Surrogate-model predictions

Task: estimate the estimated r2SCAN+rVV10 result for a film of enargite-type Cu3PSe4(110) on hexagonal K3Bi(0001).
Answer: work of separation 0.84 J/m²

Task: estimate the estimated r2SCAN+rVV10 result for a film of hexagonal NbAu2(10-11) on hexagonal Ru(0001).
Answer: work of separation 4.24 J/m²

Task: estimate the estimated r2SCAN+rVV10 result for a film of cubic SnF3(110) on cubic C(110).
Answer: work of separation 0.97 J/m²

Task: estimate the estimated r2SCAN+rVV10 result for a film of cubic TiIr3(110) on orthorhombic perovskite NaMgF3(001) (remark: this method failed a lab check: work of separation).
Answer: work of separation 1.37 J/m²

Q: What does estimated r2SCAN+rVV10 give for a TiAl(101) coating on PdSi(111) (remark: this method has passed no lab check, and failed one on pairs that react)?
A: The work of separation is 3.02 J/m².

Q: What does estimated r2SCAN+rVV10 give for a film of cubic GaAs(110) on tetragonal CuInS2(101)?
A: The work of separation is 0.77 J/m².

Q: What does estimated r2SCAN+rVV10 give for a film of tetragonal Mo5Si3(101) on α-V3S(101)?
A: The work of separation is 4.61 J/m².

Task: estimate the estimated r2SCAN+rVV10 result for a film of rhombohedral Ni3Se2(10-11) on cubic InSb(100) (remark: this method failed a lab check: work of separation).
Answer: work of separation 0.66 J/m²